Surrogate-model predictions

[surrogate r2SCAN+rVV10] P-3m1 Ni2In3(10-10) on I-42d MgSiAs2(110) (remark: this method failed a lab check: work of separation): work of separation = 2 J/m^2